Estimates, from a fitted model

Columns: ML-estimated characteristic Debye temperature [K]; ML-estimated formation enthalpy [eV/atom]; ML-estimated total thermal conductivity [W/(cm K)]; ML-estimated bulk modulus [GPa]
NbSn2Ir2 | 228 -0.36 0.079 170
Ir0.58Rh0.306P0.054Se2 | 236 -0.44 0.0325 110
DyGa0.6Pt1.4 | 236 -1.10 0.148 140
Mg3Sb1.99O0.01 | 231 -0.49 0.0166 38.4
LaNi0.75Cu0.25Si2 | 431 -0.75 0.200 108
YbPd2As2 | 226 -0.85 0.184 101
ZnAlCu3 | 349 -0.20 0.70 122
FeMo2C | 478 -0.08 0.192 260